Machine-learning estimates, not calculations

Compound; Symmetry; System; Functional; Result
diamond cubic Si; Fd-3m; Be_i-Fe_i pair; ML-HSE06; fixed-charge binding energy (q = 0) 0.63 eV
beta-Ga2O3; C2/m; Lu occupying one Ga site paired with one Ge atom in place of a host Ga atom at nearest-neighbour distance; surrogate HSE06; binding energy with pair and constituents neutral 0.03 eV
HfZrO4; Pc; Sc_Zr-W_Hf pair, an ordered alloy; surrogate HSE06; energy lowering upon pairing, Sc_Zr(-1) + W_Hf(0) → Sc_Zr–W_Hf(-1) 0.06 eV
baddeleyite (ZrO2); -; Mo on Zr's site next to Nb on Zr's site; ML-HSE06; neutral binding energy 0.08 eV
θ-Al2O3; -; Zr on Al's site next to interstitial H; ML-HSE06; stabilization energy of the pair in Zr_Al(+1) + H_i(+1) → Zr_Al–H_i(+2) -0.47 eV
rutile GeO2; -; Li_i interstitial beside interstitial chromium; surrogate HSE06; binding energy, neutral complex from neutral partners 0.55 eV
polar orthorhombic HfO2; -; substitutional Cu on the Hf sublattice next to Na substituting for Hf; ML-predicted HSE06; E_B (neutral) 1.42 eV
hafnon (HfSiO4); -; F on O's site next to interstitial N; surrogate HSE06; binding energy (positive if they attract) (F_O(+1) + N_i(+1) → F_O–N_i(+2)) -0.08 eV